* sodium carbonate (space group P2_1/m, No. 11): ML-r2SCAN shifted to the HSE06 gap direct absorption onset at α = 10 μm⁻¹ 8.2 eV
* C6H5Cl2N (space group P2_1/c, No. 14): ML-r2SCAN shifted to the HSE06 gap+SOC direct absorption onset at α = 10 μm⁻¹ 4.5 eV
* Sn6H20I4Zr2O2Pb (space group P2_1/c, No. 14): ML-r2SCAN shifted to the HSE06 gap+SOC direct absorption onset at α = 10 μm⁻¹ 2.6 eV
* Zr3Bi2As3P3O24 (space group R3, No. 146): ML-r2SCAN shifted to the HSE06 gap direct absorption onset at α = 10 μm⁻¹ 5.7 eV
* KYbBr3 (space group Pnma, No. 62): ML-r2SCAN shifted to the HSE06 gap+SOC direct absorption onset at α = 10 μm⁻¹ 3.8 eV
* Na2Se2O7 (space group Cmce, No. 64): ML-r2SCAN shifted to the HSE06 gap direct absorption onset at α = 10 μm⁻¹ 6.3 eV
* C6H8HfO10S2 (space group P-1, No. 2): ML-r2SCAN+rVV10 shifted to the HSE06 gap direct absorption onset at α = 10 μm⁻¹ 4.9 eV
* Eu2Ge2O7 (space group P4_12_12, No. 92): ML-r2SCAN shifted to the HSE06 gap direct absorption onset at α = 10 μm⁻¹ 4.0 eV
* bismuth indate (space group P4mm, No. 99): ML-r2SCAN shifted to the HSE06 gap+SOC direct absorption onset at α = 10 μm⁻¹ 3.7 eV
* CoCdO3 (space group P2_1/m, No. 11): ML-r2SCAN+U shifted to the HSE06 gap direct absorption onset at α = 10 μm⁻¹ 2.5 eV
* CaSn4Se5 (space group Immm, No. 71): ML-r2SCAN+rVV10 shifted to the HSE06 gap direct absorption onset at α = 10 μm⁻¹ 1.2 eV
* GeB2Se4 (space group Cccm): ML-r2SCAN shifted to the HSE06 gap direct absorption onset at α = 10 μm⁻¹ 2.6 eV
* Bi4PoTe4Se (space group P2/m, No. 10): ML-r2SCAN shifted to the HSE06 gap direct absorption onset at α = 10 μm⁻¹ 1.2 eV
* Cs3La2Ho2SnBr17 (space group P-43m, No. 215): ML-r2SCAN+rVV10 shifted to the HSE06 gap direct absorption onset at α = 10 μm⁻¹ 4.4 eV
* CsIn3I8 (space group P-3m1, No. 164): ML-r2SCAN+rVV10 shifted to the HSE06 gap direct absorption onset at α = 10 μm⁻¹ 2.9 eV
* Te16H8Ta2N2O2 (space group P2_1/c, No. 14): ML-r2SCAN+rVV10 shifted to the HSE06 gap direct absorption onset at α = 10 μm⁻¹ 1.4 eV
* NaKCuCl4 (space group P2_1/m, No. 11): ML-r2SCAN+rVV10 shifted to the HSE06 gap direct absorption onset at α = 10 μm⁻¹ 2.9 eV
* Ca4OSe3 (space group Pmm2, No. 25): ML-r2SCAN+rVV10 shifted to the HSE06 gap direct absorption onset at α = 10 μm⁻¹ 4.1 eV
* phosphorus pentoxide (space group C222_1, No. 20): ML-r2SCAN shifted to the HSE06 gap direct absorption onset at α = 10 μm⁻¹ 9.1 eV
* KFeSi3O8 (space group P-1, No. 2): ML-r2SCAN+U shifted to the HSE06 gap direct absorption onset at α = 10 μm⁻¹ 5.5 eV
* Na4Ce3AsS8 (space group R-3m): ML-r2SCAN shifted to the HSE06 gap direct absorption onset at α = 10 μm⁻¹ 3.8 eV
* Tl6Te2O (space group C2/m, No. 12): ML-r2SCAN+rVV10 shifted to the HSE06 gap direct absorption onset at α = 10 μm⁻¹ 1.5 eV
* Na2Zn15S9O12 (space group R3m, No. 160): ML-r2SCAN shifted to the HSE06 gap direct absorption onset at α = 10 μm⁻¹ 3.7 eV
* LaSrPO (space group P4/nmm, No. 129): ML-r2SCAN shifted to the HSE06 gap direct absorption onset at α = 10 μm⁻¹ 2.2 eV
* GdYIn4Te3Se6 (space group P312, No. 149): ML-r2SCAN shifted to the HSE06 gap direct absorption onset at α = 10 μm⁻¹ 2.8 eV
* Cs2CaHfTe4 (space group P2/m, No. 10): ML-r2SCAN shifted to the HSE06 gap+SOC direct absorption onset at α = 10 μm⁻¹ 2.1 eV
* Ni3Ge3V2O12 (space group I2_12_12_1, No. 24): ML-r2SCAN+U shifted to the HSE06 gap direct absorption onset at α = 10 μm⁻¹ 4.1 eV
* Mg2CdF6 (space group P-31m): ML-r2SCAN shifted to the HSE06 gap direct absorption onset at α = 10 μm⁻¹ 8.2 eV
* BaPbBr4 (space group P4/mmm, No. 123): ML-r2SCAN+rVV10 shifted to the HSE06 gap direct absorption onset at α = 10 μm⁻¹ 4.5 eV
* Ba2NpPO6 (space group Pmm2, No. 25): ML-r2SCAN shifted to the HSE06 gap direct absorption onset at α = 10 μm⁻¹ 4.3 eV
* Cs8Cd7HgN8Cl16O24 (space group P6_3/mmc, No. 194): ML-r2SCAN+rVV10 shifted to the HSE06 gap direct absorption onset at α = 10 μm⁻¹ 5.5 eV
* Hf4TiSn3O16 (space group P2, No. 3): ML-r2SCAN shifted to the HSE06 gap direct absorption onset at α = 10 μm⁻¹ 5.3 eV